# Estimates from a network trained on simulations

When monoclinic K3 Ni2 O6 Sb1 (C2/m) (T/K = 300) is calculated with ML-r2SCAN+U, the lattice thermal conductivity κ_pure of isotopically pure material is 7.6 W/(m·K).

When monoclinic Al3 As9 Cd1 Si3 Zn2 (P2₁/m) (temperature: 300) is calculated with ML-r²SCAN, the isotope-pure κph at room temperature, averaged over directions (BTE, r2SCAN) is 8.8 W/(m·K).

We ran ML-r²SCAN on SrCa2GeS4 (P3m1) (at 300 K) and found that its lattice thermal conductivity κ_pure of isotopically pure material is 2.74 W/(m·K).

We ran ML-r²SCAN on BaCuN (P42/mmc) (at 300 K) and found that its lattice thermal conductivity κ_pure of isotopically pure material is 5.6 W/(m·K).

We ran ML-r²SCAN on Sr2Y2MgV2O11 (Cmce) (at 300 K) and found that its lattice thermal conductivity κ_pure of isotopically pure material is 2.34 W/(m·K).

We ran ML-r²SCAN on Cd2In2HgAu4F24 (Pm) (at 300 K) and found that its lattice thermal conductivity κ_pure of isotopically pure material is 0.89 W/(m·K).

When PtTeIBr (P-1) is calculated with ML-r2SCAN+rVV10, the isotope-pure κph at room temperature, averaged over directions (BTE, r2SCAN) is 2.24 W/(m·K).

We ran ML-r²SCAN on Al3F11 (C2/c) (at 300 K) and found that its lattice thermal conductivity κ_pure of isotopically pure material is 6.5 W/(m·K).

We ran ML-r2SCAN+rVV10 on MgBaSeTe (P3m1) (at 300 K) and found that its lattice thermal conductivity κ_pure of isotopically pure material is 3.2 W/(m·K).

When orthorhombic Be1 P4 Zn1 (P2₁2₁2₁) (T/K = 300) is calculated with ML-r²SCAN, the lattice thermal conductivity κ_pure of isotopically pure material is 23.0 W/(m·K).

When Al2In5Si6P7 (Cm) (temperature: 300) is calculated with ML-r²SCAN, the isotope-pure κph at room temperature, averaged over directions (BTE, r2SCAN) is 13.9 W/(m·K).

When rhombohedral Lu1 Na1 O2 (R3̄m) (T/K = 300) is calculated with ML-r²SCAN, the lattice thermal conductivity κ_pure of isotopically pure material is 10.4 W/(m·K).

We ran ML-r²SCAN on SrMgF4 (I4/mcm) (at 300 K) and found that its lattice thermal conductivity κ_pure of isotopically pure material is 3.4 W/(m·K).

When triclinic C₄H₉NO₂S (P1̄) (T/K = 300) is calculated with ML-r²SCAN, the lattice thermal conductivity κ_pure of isotopically pure material is 1.54 W/(m·K).

We ran ML-r²SCAN on orthorhombic Ag1 As1 Pt1 S2 (Cmc2₁) and found that its isotope-pure κph at room temperature, averaged over directions (BTE, r2SCAN) is 1.71 W/(m·K).

When monoclinic Bi1 S6 Sb3 (P2₁/m) (T/K = 300) is calculated with ML-r2SCAN+rVV10, the lattice thermal conductivity κ_pure of isotopically pure material is 0.88 W/(m·K).